Machine-learning estimates, not calculations

| compound | functional | remark | W_sep [J m-2] |
|---|---|---|---|
| I41md NbP(001) on Pbca HfO2(010) | surrogate r2SCAN+rVV10 | this method failed a lab check: work of separation | 3.07 |
| rhombohedral Y2C(0001)/tetragonal Sn(110) junction | surrogate r2SCAN+rVV10 | - | 2.38 |
| tetragonal TeO2(100)/rhombohedral BaSnF6(01-12) junction | surrogate r2SCAN+rVV10 | - | 0.43 |
| cubic ZrO2(110)/monoclinic YTaO4(001) junction | surrogate r2SCAN+rVV10 | - | 1.74 |
| P4mm PbTiO3(100) on Pmc21 InGaN2(100) [wurtzite (11-20)] | surrogate r2SCAN+rVV10 | - | 2.68 |
| monoclinic HfTe3(001)/rhombohedral LiRhO2(10-14) junction | surrogate r2SCAN+rVV10 | this method failed a lab check: work of separation | 1.17 |
| hexagonal Zr5Ge3(0001)/tetragonal Ag2BaGeS4(100) junction | surrogate r2SCAN+rVV10 | this method failed a lab check: work of separation | 1.98 |
| hexagonal Dy(0001)/rhombohedral KDyS2(10-14) junction | surrogate r2SCAN+rVV10 | this method failed a lab check: work of separation | 1.22 |